Machine-learning estimates, not calculations

Formula; Functional; Remark; W_sep [J m-2]
F-43m AlAs(110) on P-4m2 AlInAs2(100) [zincblende (110)]; estimated r²SCAN+rVV10; -; 1.9
trigonal NiTe2(0001)/tetragonal Fe2B(101); estimated r²SCAN+rVV10; -; 1.9
tetragonal Sn(110)/SiC(110) (F-43m); estimated r²SCAN+rVV10; this method failed a lab check: work of separation; 2.1
cubic ThN(100)/marcasite-type CuSe2(010); estimated r²SCAN+rVV10; -; 2.5